Machine-learning estimates for real and hypothetical materials

- tetragonal MnIr3Pd4(221) surface (P4/mbm): an ML model of the study of adsorption in HSE06+D4 (starting from r2SCAN's structures) HSE06-D4 E_ad of O 0.09 eV
- orthorhombic Sr3PbSe4 (Cmmm), F_{Se} defect: an ML model of the study of a defect (r2SCAN+rVV10, against HSE06's band edges, with one trapped carrier's self-interaction removed) (remark: further charges may be stable) formation energy of the defect with the Fermi level at mid-gap, under growth conditions that favour it 1.02 eV
- hexagonal Sc10PdAg3 (P6_3/mmc): ML-r2SCAN meta-GGA unscreened plasma frequency 1.35 eV
- PdPt3 (Cmmm), (010) surface: ML-BEEF-vdW, on RPBE's structures O adsorption energy (BEEF-vdW) 1.34 eV
- TiF4 (I4/mmm), Bi on Ti's site, in the growth that favours it most: ML-r2SCAN+rVV10 with HSE06 band edges (remark: further charges may be stable) formation energy with the Fermi level at midgap 1.47 eV
- monoclinic Ca3GaB2Se6S (C2/m): ML-r2SCAN+rVV10 electron effective mass 1.03 m_e
- amorphous Si54Mg36Ti10 oxynitride with 24% N: ML-r2SCAN meta-GGA (remark: a learned potential made the glass) predicted E_g (with band tails) 2.39 eV
- rhombohedral LaSbSc2O6 (R3): ML-r2SCAN meta-GGA E_form -3.13 eV atom⁻¹
- amorphous Ge26Sb21Te37Se16: ML-r2SCAN+rVV10 (remark: a learned potential made the glass) Young's modulus of elasticity 23.8 GPa
- PdSn4 in contact with Si(001): ML-r2SCAN meta-GGA γ_int 0.70 J/m^2
- orthorhombic Sr2In2O5(100) on orthorhombic RuAs2(010): ML-r2SCAN+rVV10 with HSE06 band edges valence band lineup (Sr2In2O5 measured from RuAs2) -0.38 eV
- La2MgNbO6 (P21/c), at 300 K: ML-r2SCAN meta-GGA monoisotopic lattice thermal conductivity 3.9 W/m-K
- triclinic Sr5Mg2Zn3F20 (P-1): ML-r2SCAN meta-GGA predicted band gap 6.07 eV
- Si/InAlAs (In content 31.25%) interface, strained to Ge (110): ML-HSE06 + SOC (remark: this method failed a lab check) valence band lineup (Si measured from In0.3125Al0.6875As) 0.11 eV
- In0.125Al0.8125Ga0.0625As/InAlAs (In content 18.75%) interface, strained to GaAs (001): ML-HSE06 + SOC (remark: this method failed a lab check) valence band lineup (In0.125Al0.8125Ga0.0625As measured from In0.1875Al0.8125As) -0.02 eV
- Ca6V2Mo2S7O7 (Cmc21): ML-r2SCAN+U (remark: without LO-TO splitting) highest Γ-point phonon frequency 809 cm^-1